Surrogate-model predictions

[ML-estimated r2SCAN+rVV10] bcc Cs(111)/cubic Pd13Te3(111) stack: separation work = 1.52 J/m2
[ML-estimated r2SCAN+rVV10] C15 YRh2(110)/bcc Cr(110) stack: separation work = 4.11 J/m2
[ML-estimated r2SCAN+rVV10] cubic RuAl(111)/AlB2-type YSi2(10-11) stack: separation work = 4.68 J/m2
[ML-estimated r2SCAN+rVV10] tetragonal Nb4N5(100)/orthorhombic Pt2Ge3(100) stack: separation work = 1.99 J/m2
[ML-estimated r2SCAN+rVV10] cubic CoSi(100)/rhombohedral NiBr2(0001) stack (remark: this method failed a lab check: work of separation): separation work = 0.4 J/m2
[ML-estimated r2SCAN+rVV10] NaCl-type ThGe(100)/tetragonal CdZnTe2(100) [zincblende (110)] stack (remark: this method failed a lab check: work of separation): separation work = 1.04 J/m2
[ML-estimated r2SCAN+rVV10] A15 Nb3Au(110)/antiperovskite K3AuO(110) stack (remark: this method failed a lab check: work of separation): separation work = 2.3 J/m2
[ML-estimated r2SCAN+rVV10] α-Pt2Si(101)/CsCl-type NdCd(111) stack: separation work = 3.04 J/m2
[ML-estimated r2SCAN+rVV10] tetragonal Mo2B(101)/B27-TiB(210) stack: separation work = 4.71 J/m2
[ML-estimated r2SCAN+rVV10] cubic SrS(100)/orthorhombic FeSe2(101) stack: separation work = 0.55 J/m2
[ML-estimated r2SCAN+rVV10] bcc Cr(100)/hexagonal WC(11-20) stack: separation work = 4.54 J/m2
[ML-estimated r2SCAN+rVV10] bcc Ta(100)/monoclinic As2Te3(100) stack (remark: this method failed a lab check: work of separation): separation work = 3.63 J/m2
[ML-estimated r2SCAN+rVV10] B2 ErMg(100)/cubic ScS(100) stack: separation work = 1.95 J/m2
[ML-estimated r2SCAN+rVV10] P63/mmc Ru(10-10) on P21/c Pd7Se2(001): separation work = 3.6 J/m2
[ML-estimated r2SCAN+rVV10] hcp Lu(0001)/rhombohedral TlSbTe2(0001) stack (remark: this method failed a lab check: work of separation): separation work = 1.74 J/m2
[ML-estimated r2SCAN+rVV10] orthorhombic PtSi(100)/cubic CdS(110) stack (remark: this method failed a lab check: work of separation): separation work = 1.66 J/m2